Estimates, from a fitted model

Table. ML-estimated C_44 [GPa].
Au0.95Co0.05 39.7
Ba3MgCl3F5 23.7
Nd1 Se4 V1 (#141) 17.8
S1 Sb1 (#225) 20.8
Ca0.96Er0.04 13.5
Al3In2As5 38.0
Mn1 Nb1 V1 67
NaSmF4 32.1
Ca4Mo3ClF19 15.7
KCl0.29Br0.71 5.6
Hf0.84Y0.16O1.909 (#225) 64
Dy1 Os2 Si2 84
K2 O3 Pt2 (#166) 18.0
Cs4 F13 Nb2 9.0
Co0.92Pt0.08 119
Cr2 Ge3 Ni3 O12 87